Surrogate-model predictions

cubic Sc2O3 (space group Ia-3), La on Sc's site next to interstitial F by ML-predicted HSE06 hybrid DFT (remark: shallow levels aren't counted) -> E(0/-1) - E_VBM 1.26 eV
4H-SiC, vacant carbon site paired with chlorine on the silicon site by ML-predicted HSE06 hybrid DFT (remark: shallow levels aren't counted) -> E(+2/+1) - E_VBM 0.91 eV
zinc-blende GaSb (space group F-43m), interstitial lithium paired with a vacant antimony site by ML-HSE06 hybrid DFT (remark: shallow levels aren't counted) -> E_CBM - E(-1/-2) 0.07 eV
θ-Al2O3, Ru_i diffusion, 3+ charge state by ML-estimated r2SCAN meta-GGA -> migration barrier 1.35 eV
zinc-blende Si0.5Ge0.5, interstitial fluorine paired with interstitial cobalt, chemically ordered alloy by estimated HSE06 hybrid DFT -> Eb (Co_i^{+1} + F_i^{-1} -> (Co_i–F_i)^{0}, isolated defects minus complex) 0.62 eV
monoclinic HfO2 (space group P2_1/c), interstitial fluorine paired with potassium on the hafnium site by surrogate HSE06 hybrid DFT -> Eb (Fermi level at the host's own trapped hole's level, isolated defects minus complex) 0.54 eV
ZnGaInO4 (space group P2/m), antimony on the gallium site paired with arsenic on the oxygen site, chemically ordered alloy by ML-estimated HSE06 hybrid DFT (remark: shallow levels aren't counted) -> E(+2/+1) - E_VBM 1.23 eV
β-Ga2O3 (space group C2/m), interstitial vanadium paired with scandium on the gallium site by ML-predicted HSE06 hybrid DFT (remark: shallow levels aren't counted) -> E_CBM - E(+3/+2) 2.31 eV
zinc-blende GaAs, selenium on the arsenic site paired with germanium on the gallium site by surrogate HSE06 hybrid DFT -> Eb (p-type limit, EF = Ev, isolated defects minus complex) -0.54 eV
anatase (TiO2), interstitial titanium paired with interstitial copper by ML-estimated HSE06 hybrid DFT -> Eb (Cu_i^{+1} + Ti_i^{+2} -> (Cu_i–Ti_i)^{+3}, isolated defects minus complex) 0.08 eV
cubic GaP, scandium on the gallium site paired with magnesium on the gallium site by ML-estimated HSE06 hybrid DFT -> Eb (Mg_Ga^{-1} + Sc_Ga^{0} -> (Mg_Ga–Sc_Ga)^{-1}, isolated defects minus complex) 0.01 eV
diamond-cubic C, Zn_i diffusion, 2+ charge state by ML-r2SCAN meta-GGA -> migration barrier 0.88 eV